The numbers that follow are not calculations or measurements: all are machine-learned estimates of what the specified method would give. Some random noise has been added.

Next is a layer of TiN(001) on a substrate of WSi2(001) with O at a dose of 4.9e14 cm^-2 sandwiched between them (remark: not checked against measurements), where ML-r²SCAN puts the relaxed work of adhesion at about 1.4 J/m2.
Our ML-r²SCAN estimate of the impurity-modified work of separation for AgMg(110)/MoB(112) with H at a dose of 1.3e15 cm^-2 between film and substrate (remark: not checked against measurements) is 1.14 J/m2.
We report the ML-r²SCAN relaxed separation work (lower of the values for leaving the impurity on the film or on the substrate) for Sb(0001) on LaGaO3(120) with 5.4 S atoms per square nanometre trapped beneath the film (remark: not checked against measurements) as about 0.2 J/m2.
The ML-r2SCAN+rVV10 prediction for the relaxed separation work (lower of the values for leaving the impurity on the film or on the substrate) of tungsten carbide-type TaN(10-10) coated with Ag(001), with S at a coverage of 1/4 ML at the boundary (remark: this method has passed no lab check, and failed one on pairs that react) is 0.97 J/m2.
Checked the ML-r2SCAN+rVV10 relaxed separation work for the CoAl(110)/WSi-terminated W5Si3(110) interface with B at an areal density of 9.0 nm^-2 (remark: this method has passed no lab check, and failed one on pairs that react) and got about 3.9 J/m2.
For the Pd(001)/ZnO(10-10) interface after the addition of 4.8 atoms of O per square nanometre (remark: this method failed a lab check: a work of adhesion's change between two substrates), ML-r2SCAN+rVV10 gives the work of separation (relaxed, with the impurity staying on whichever surface gives the lower energy) as about 1.3 J/m2.
If ML-r2SCAN+rVV10 is used for an overlayer of Zn(0001) on C-terminated WC(0001) with 7.8 atoms of C per square nanometre at the buried interface (remark: this method has passed no lab check, and failed one on pairs that react), the resulting impurity-modified work of separation is 0.6 J/m2.
At the ML-r2SCAN+rVV10 level, the separation energy per unit area (after relaxation, impurity kept on the side that minimizes the energy) for Y2SiO5(-111) covered first with 13.2 atoms of F per square nanometre and then with Co(0001) (remark: this method failed a lab check: a work of adhesion's change between two substrates) is about 1.2 J/m2.
We report the ML-r²SCAN relaxed film-substrate work of separation for the Pd(111)-on-PdCoO2(01-12) interface carrying B at a coverage of 0.12 ML (remark: not checked against measurements) as 1.95 J/m2.
The table lists the ML-r²SCAN work of adhesion (energy per area to part the interface into relaxed surfaces, leaving the impurity where the energy is lower) for an interface holding an amount of F equivalent to 0.44 ML between Zn(0001) and Al-terminated Ti2AlC(0001) (remark: not checked against measurements) as 0.3 J/m2.
Using ML-r2SCAN+rVV10, we find that the separation energy per unit area (after relaxation, impurity kept on the side that minimizes the energy) for an overlayer of Fe(110) on B-terminated TiB2(0001) with Cl at a dose of 9.5e14 cm^-2 at the buried interface (remark: this method has passed no lab check, and failed one on pairs that react) is 0.6 J/m2.
Evaluating the interfacial work of separation (both surfaces relaxed, impurity retained by the one that binds it more strongly) for the Al3Sc(111)/ZrC(001) junction incorporating a sheet density of 8.3e14 Zr atoms per cm² (remark: this method has passed no lab check, and failed one on pairs that react) with ML-r2SCAN+rVV10 gives 2.9 J/m2.
In the ML-r²SCAN description of an overlayer of Cu(001) on MoB(112) with a sheet density of 1.0e15 S atoms per cm² at the buried interface (remark: not checked against measurements), the relaxed work of separation (impurity left on the energetically preferred surface) is 0.9 J/m2.
The ML-r2SCAN+rVV10 functional places the relaxed separation energy per unit area for the Ru(0001)/α-cristobalite-type SiO2(101) boundary decorated with F at 1/4 monolayer coverage (remark: this method failed a lab check: a work of adhesion's change between two substrates) at 0.8 J/m2.
Here the interfacial work of separation for the NiAl(110)-on-TiC(110) interface carrying S at an areal density of 2.5 nm^-2 (remark: not checked against measurements) is given by ML-r²SCAN as 2.35 J/m2.
For the interface between Bi(0001) and NiSi2(110) containing Ti at 8.2 atoms per nm² (remark: this method has passed no lab check, and failed one on pairs that react), the work of adhesion (energy per area to part the interface into relaxed surfaces, leaving the impurity where the energy is lower) expected from ML-r2SCAN+rVV10 is about 1.8 J/m2.
The ML-r2SCAN+rVV10 functional places the relaxed film-substrate work of separation for the interface between Ir(111) and tetragonal zirconia-type HfO2(101) containing an amount of Cl equivalent to 3/4 ML (remark: this method failed a lab check: a work of adhesion's change between two substrates) at about 1.0 J/m2.
If you need the work of separation (relaxed, with the impurity staying on whichever surface gives the lower energy) for a layer of Ir(001) on a substrate of β-gallia-type Al2O3(100) with B at 0.78 monolayer coverage sandwiched between them (remark: this method failed a lab check: a work of adhesion's change between two substrates), ML-r2SCAN+rVV10 gives 0.9 J/m2.
